Estimates, from a fitted model

Table. ML-estimated volume per atom [Å³].
cesium zirconium cobalt fluoride (CsZrCoF7) 16.1
RbAlBr3 34
intermetallic PdGa2 16.7
Sr2Co2IF7 16.2
K2SiCl6O18 15.2
Cs2HIrC6N6 19.2
Ag4GeSb2S6 23
AlSiAs3 20
intermetallic ErGaCu2 16.2
Zr2W4Br2O11 15.4
Rb7TaSi6O24 16.7
niobium indium vanadium chloride (Nb3InVCl11) 23
Cs3LuTa2Cl16 30
CsMo2NCl2O4 (P21/c, monoclinic) 21
Ba3CuS4O16 14.3
BaCrP2H2O8 11.9
Sr2InBiSe5 28
cesium cadmium telluride (Cs2CdTe2) 45
K2NaLaBi2O6 18.1
Hf4Si6SnB3As5 16.6
Na5Tb4C4O16F 12.6
SeTeO5 14.5
H5Ge2Si 15.0
Lu2Be2GeO7 10.6
Na9Ga3N8O29 (P-3c1, trigonal) 12.1
cesium nickel bismuth sulfide (Cs2NiBi2S5) 30
C5Ca6Cu 19.5
CdGaH12N4 (Pca21, orthorhombic) 9.9
SrVAsO6 12.9
intermetallic Ce6Nb10Fe 22
intermetallic HfCuIn0.5Sn1.5 19.6
KEuH2N2SO9 12.5